Neural-network predictions for materials that may not exist.

1. Gd3BiO3(100)/calcium hydride chloride (001) heterojunction: ML-r2SCAN+rVV10 with HSE06 band edges (remark: 4f levels left out) valence band offset E_v(Gd3BiO3) − E_v(CaHCl) 4.93 eV